Estimated by a model fitted to DFT

We ran ML-estimated r2SCAN+rVV10 on CuAlO$_{2}$(01$\bar{1}$2) (R$\bar{3}$m) grown on KMgH$_{3}$(110) (Pm$\bar{3}$m) and found that its interfacial work of separation is 0.8 J m⁻². We ran ML-estimated r2SCAN+rVV10 on P-6m2 WC(11-20) on P-62m Pd2Si(0001) and found that its interfacial work of separation is 3.6 J m⁻². When In(101) (I4/mmm) grown on Zr$_{2}$InN(0001) (P6$_{3}$/mmc) is calculated with ML-estimated r2SCAN+rVV10, the interfacial work of separation is 3.1 J m⁻². When P-6m2 MoP(10-10) on P63mc CdS(10-10) is calculated with ML-estimated r2SCAN+rVV10 (remark: this method failed a lab check: work of separation), the interfacial work of separation is 0.9 J m⁻². When Fm-3m Ir(111) on I222 Ag2BaSnSe4(001) is calculated with ML-estimated r2SCAN+rVV10 (remark: this method failed a lab check: work of separation), the interfacial work of separation is 1.8 J m⁻². When ZrRu(100) (Pm$\bar{3}$m) grown on VN(100) (Fm$\bar{3}$m) is calculated with ML-estimated r2SCAN+rVV10, the interfacial work of separation is 3.5 J m⁻². When Hf$_{5}$Te$_{4}$(110) (I4/m) grown on GeO$_{2}$(100) (P4$_{2}$/mnm) is calculated with ML-estimated r2SCAN+rVV10 (remark: this method failed a lab check: work of separation), the interfacial work of separation is 1.2 J m⁻². We ran ML-estimated r2SCAN+rVV10 on LaRh$_{2}$(110) (Fd$\bar{3}$m) grown on SrRuO$_{3}$(010) (Pnma) and found that its interfacial work of separation is 3.3 J m⁻².